Properties predicted by machine learning for real and hypothetical materials.

We ran ML-r²SCAN+rVV10 shifted to the HSE06 gap on C13H11BrN2O3Se [P21, no. 4] and found that its photovoltaic efficiency limit of a 0.5 μm film from direct optical transitions is 1 %. When Sn7H5Br2NO2 [P-1, no. 2] is calculated with ML-r²SCAN+rVV10 shifted to the HSE06 gap, the photovoltaic efficiency limit of a 0.5 μm film from direct optical transitions is 16 %. We ran ML-r²SCAN+rVV10 shifted to the HSE06 gap on C6H8CuO10S2 [P3m1, no. 156] and found that its photovoltaic efficiency limit of a 0.5 μm film from direct optical transitions is 0 %. When Li3CoS2 [Ibam, no. 72] is calculated with ML-r²SCAN shifted to the HSE06 gap, the photovoltaic efficiency limit of a 0.5 μm film from direct optical transitions is 14 %.